The following values are all machine-learning estimates of the named functional's results, rather than calculations or measurements. Some random noise has been added.

At the ML-HSE06 level, the sequential binding energy (energy with which the preformed neutral cluster holds one further neutral interstitial) for one manganese atom in an interstitial position trapped by a cluster of four Bi substituted next to a vacancy in diamond cubic Si (Fd-3m) is 0.9 eV.
ML-HSE06 predicts the binding energy Eb for neutral defects (energy released on pairing) for interstitial Na next to interstitial Ta in diamond-cubic Ge (Fd-3m) to be about 1.06 eV.
[ML-HSE06] The pair binding energy (neutral charge states, negative if unbound) for a single zinc atom replacing W with an empty W lattice site as its nearest neighbour in monolayer WSe$_{2}$ is 0.67 eV.
Going by ML-r2SCAN+rVV10, the impurity-modified work of separation for the interface between Pb (001) and caesium chloride-type RuSi (110) containing 2.8 atoms of hydrogen per square nanometre (remark: this method has passed no lab check, and failed one on pairs that react) should be about 1.33 J m-2.
The binding energy (positive if they attract) (between neutral defects) that ML-HSE06 assigns to the Be_{In}–Coᵢ complex in CuAu-I ordered InGaAs₂ (alloy in an ordered configuration) is 0.9 eV.
What does ML-r2SCAN+rVV10 give for the relaxed film-substrate work of separation of the Bi (0001)/ZrO$_{2}$ (101) (tetragonal zirconia type) boundary decorated with an amount of chlorine equivalent to 2.57 ML (remark: this method failed a lab check: a work of adhesion's change between two substrates)? 0.3 J m-2.
Using ML-r2SCAN, we find that the relaxed separation work for NiAl (110) deposited over 2/3 ML of oxygen on β-YF3-type YF$_{3}$ (010) (remark: not checked against measurements) is 0.6 J m-2.
For one gallium atom in place of a host Si atom at the boundary between Si (100) and a film of LaB$_{6}$ (remark: an idealized interface), we find the ML-r2SCAN interface segregation energy (referenced to the dopant inside the semiconductor, negative if the best interface site attracts it) to be about -1.3 eV.
With the ML-HSE06 functional, the binding energy (energy released on pairing) for neutral defects for a defect pair of a B dopant on an In site and a Te dopant on an O site (BIn–TeO) in cubic indium(III) oxide works out to 1.85 eV.
In this work, the complex binding energy for neutral defects (positive = bound) for the Mg_Ge-Co_i complex in α-germanium at the ML-HSE06 level is 1.7 eV.
According to ML-HSE06, the complex binding energy (neutral defects, energy released on pairing) for a Nb<sub>Ge</sub>-Ti<sub>i</sub> pair in diamond-cubic germanium equals 1.96 eV.
We report the ML-r2SCAN segregation energy (best interface site versus semiconductor bulk, negative values favour pile-up) for an interstitial molybdenum atom located at the SiGe (100)/LaRh$_{2}$ boundary (remark: an idealized interface) as about -1.26 eV.
